Approximate values: calculated results with some random noise added.

With approximate HSE06, the complex binding energy (neutral pair from neutral constituents, positive if bound) for Ge on Si's site next to interstitial C in diamond cubic Si (Fd-3m) is 0.16 eV.
Note on B migration by the vacancy mechanism in SiC (P63mc, 4H, on C's site, paired with a vacancy of C, charge -1): highest transition state energy for dopant hopping with approximate r2SCAN is about 3.19 eV.
Approximate PBE0 transition level (+/−) above E$_{v}$ for Y on Al's site next to interstitial H in α-Al2O3 (R-3c): 5.87 eV.
In approximate HSE06, the acceptor ionization energy (0/−) associated with aluminum on a lattice site neighboring boron on a lattice site (Al$_\text{Si}$–B$_\text{Si}$) in Si (remark: Al_Si–B_Si(0) may not be converged) is about 0.09 eV.
According to approximate r2SCAN with HSE06 band edges, the Φ$_{Bn}$ for LaGa2 on α-Ga2O3(0001) (remark: this method failed its lab check) equals about 0.4 eV.
For an oxygen-for-nitrogen substitution neighboring a phosphorus-for-silicon substitution (O$_\text{N}$–P$_\text{Si}$) in beta-Si$_{3}$N$_{4}$ (remark: the host may rearrange around O_N(0)), the complex binding energy (neutral pair from neutral constituents, positive if bound) expected from approximate HSE06 is 3.67 eV.
Here the valence band offset (first layer relative to the second layer) for the Cd$_{0.625}$Zn$_{0.375}$Se/Cd$_{0.5}$Zn$_{0.5}$Se interface, (110) orientation, at the in-plane lattice constant of InP is given by approximate HSE06 + spin-orbit coupling as about 0.01 eV.
Property: complex binding energy (neutral pair from neutral constituents, positive if bound); system: a beryllium-for-gallium substitution neighboring a sulfur-for-arsenic substitution (Be$_\text{Ga}$–S$_\text{As}$) in CuAu-I ordered InGaAs$_{2}$ (P$\bar{4}$m2, long-range-ordered alloy); approximate HSE06 value: 1.06 eV.
Approximate HSE06 predicts the complex binding energy (neutral pair from neutral constituents, positive if bound) for carbon on a lattice site neighboring the hydrogen interstitial (C$_\text{Ge}$–H$_\text{i}$) in Ge to be about 1.7 eV.
Note on an aluminum-for-zinc substitution neighboring a gallium vacancy (Al$_\text{Zn}$–V$_\text{Ga}$) in InGaZnO$_{4}$ (P2/m, long-range-ordered alloy) (remark: the host may rearrange around Al_Zn–v_Ga(+1); Al_Zn–v_Ga(-2) can rearrange into a lower defect; Al_Zn–v_Ga can rearrange into a lower defect): transition level (+/2−) above E$_{v}$ with approximate PBE0 is about 1.4 eV.
The predicted transition level (2+/0) above E$_{v}$ for a boron-for-magnesium substitution neighboring the hydrogen interstitial (B$_\text{Mg}$–H$_\text{i}$) in MgO, using approximate PBE0, is about 3.63 eV.
